Machine-learning estimates for known or invented materials (not simulated directly)

Ba$_{9}$Sr$_{3}$Ac$_{6}$Bi$_{2}$Te$_{6}$S$_{15}$ (P$\bar{6}$2m) | ML-r2SCAN+rVV10 | shear elastic modulus: 24.5 GPa
Ba5Zr4O12 (I4/mmm) | ML-DFT (r2SCAN) | shear elastic modulus: 70 GPa